PbGeTeSe (Pmn21) was studied in ML-r2SCAN+rVV10, where its effective mass of a hole (m*h) equals 0.257 m₀.
C3H8N2O6Zn (P212121) was studied in ML-r2SCAN+rVV10, where its effective mass of a hole (m*h) equals 7.5 m₀.
Within ML-r2SCAN+rVV10, C₁₅H₂₀O₂ (Cc) is found to have an effective mass of a hole (m*h) of 12.3 m₀.
Ca₂PdTeO₆ (C2/m) was studied in ML-r²SCAN, where its effective mass of a hole (m*h) equals 3.6 m₀.
Within ML-r2SCAN+rVV10, La₂Bi₂Br₃ClO₄ (P2₁) is found to have an effective mass of a hole (m*h) of 2.43 m₀.
H₂ZrS₃ (C2/m) was studied in ML-r²SCAN, where its effective mass of a hole (m*h) equals 1.30 m₀.
Within ML-r2SCAN+rVV10, La₂ZnZrO₆ (Cmc2₁) is found to have an effective mass of a hole (m*h) of 2.28 m₀.
GaSbI₆ (C2/m) was studied in ML-r2SCAN+U+rVV10, where its effective mass of a hole (m*h) equals 1.39 m₀.
Within ML-r2SCAN+rVV10, Rb₄BeCd₂I₁₀ (C2) is found to have an effective mass of a hole (m*h) of 2.50 m₀.
Within ML-r²SCAN, Mg₄Sb₂O (I4/mmm) is found to have an effective mass of a hole (m*h) of 0.39 m₀.
EuMnCl₄ (P2/m) was studied in ML-r2SCAN+U+rVV10, where its effective mass of a hole (m*h) equals 23.9 m₀.
CrSi₂₃O₄₈ (P1) was studied in ML-r²SCAN, where its effective mass of a hole (m*h) equals 28.0 m₀.
Within ML-r2SCAN+U, MgZnMo₄O₈ (F4̄3m) is found to have an effective mass of a hole (m*h) of 4.0 m₀.
In₃AsS₆ (P1) was studied in ML-r2SCAN+rVV10, where its effective mass of a hole (m*h) equals 1.32 m₀.
Within ML-r2SCAN, without spin-orbit coupling, averaged at 300 K, Tb₂Nd₂Nb₂O₁₁ (R3m) is found to have an average hole effective mass of 2.41 m₀.
Within ML-r²SCAN, ScAlSiO₅ (C2) is found to have an effective mass of a hole (m*h) of 3.3 m₀.